ML-r2SCAN with HSE06's shift predicts that a-SnO$_2$–Al$_2$O$_3$–GeO$_2$–In$_2$O$_3$ (60.5 mol% SnO$_2$, 28.3 mol% Al$_2$O$_3$, 7.9 mol% GeO$_2$, 3.3 mol% In$_2$O$_3$) (remark: a learned potential made the glass; this method failed a lab check) has a predicted optical band gap (Tauc) of 3.05 eV.
ML-r2SCAN with HSE06's shift gives a-P$_2$O$_5$–B$_2$O$_3$ (58 mol% P$_2$O$_5$, 42 mol% B$_2$O$_3$) (remark: a learned potential made the glass; this method failed a lab check) a predicted optical band gap (Tauc) of 7.59 eV.
ML-r2SCAN with HSE06's shift gives a-TiO$_2$–Ta$_2$O$_5$–Sc$_2$O$_3$–ZrO$_2$ (60.9 mol% TiO$_2$, 27.2 mol% Ta$_2$O$_5$, 5.3 mol% Sc$_2$O$_3$, 6.6 mol% ZrO$_2$) (remark: a learned potential made the glass; this method failed a lab check) a predicted optical band gap (Tauc) of 4.25 eV.
ML-r2SCAN with HSE06's shift gives amorphous Hf62Ti19Ge13Ni6 oxide (remark: a learned potential made the glass; this method failed a lab check) a predicted optical band gap (Tauc) of 4.35 eV.
ML-r2SCAN with HSE06's shift predicts that a-Ge$_{31}$Si$_{32}$Se$_{37}$ (at.%) (remark: a learned potential made the glass; this method failed a lab check) has a predicted optical band gap (Tauc) of 1.07 eV.
ML-r2SCAN with HSE06's shift gives a-TeO$_2$–TiO$_2$–Bi$_2$O$_3$ (79.1 mol% TeO$_2$, 13.9 mol% TiO$_2$, 7 mol% Bi$_2$O$_3$) (remark: a learned potential made the glass; this method failed a lab check) a predicted optical band gap (Tauc) of 3.56 eV.
ML-r2SCAN with HSE06's shift gives a-HfO$_2$–SiO$_2$–Al$_2$O$_3$–MgO (61.1 mol% HfO$_2$, 29 mol% SiO$_2$, 3.6 mol% Al$_2$O$_3$, 6.2 mol% MgO) (remark: a learned potential made the glass; this method failed a lab check) a predicted optical band gap (Tauc) of 5.80 eV.
ML-r2SCAN with HSE06's shift predicts that a-Hf$_{0.84}$Ge$_{0.16}$O$_{0.98}$N$_{0.68}$ (remark: a learned potential made the glass; this method failed a lab check) has a predicted optical band gap (Tauc) of 3.45 eV.
ML-r2SCAN with HSE06's shift gives a-Ga$_{23}$Ge$_{44}$Te$_{10}$S$_{23}$ (at.%) (remark: a learned potential made the glass; this method failed a lab check) a predicted optical band gap (Tauc) of 0.75 eV.
ML-r2SCAN with HSE06's shift gives amorphous Ge33As28Sb11Te28 (remark: a learned potential made the glass; this method failed a lab check) a predicted optical band gap (Tauc) of 0.40 eV.
ML-r2SCAN with HSE06's shift gives a-As$_{31}$Sb$_{45}$S$_{24}$ (at.%) (remark: a learned potential made the glass; this method failed a lab check) a predicted optical band gap (Tauc) of 0.48 eV.
ML-r2SCAN with HSE06's shift predicts that amorphous In63Al19Ga14Hf4 oxide (remark: a learned potential made the glass; this method failed a lab check) has a predicted optical band gap (Tauc) of 2.66 eV.